Approximate values from a learned model for real and hypothetical materials (not calculations)

monoclinic C22H26CdN4O6 (C2, no. 5) (at 300 K) was studied in ML-r²SCAN, where its isotopically pure lattice thermal conductivity equals 1.20 W/(m K).

the GaAs1−xSbx (x = 0.9375)/Zn0.75Mg0.25S0.125Te0.875 heterojunction on a (001) GaSb substrate was studied in ML-HSE06+SOC (remark: this method failed a lab check), where its electron barrier from the first layer into the second equals 0.55 eV.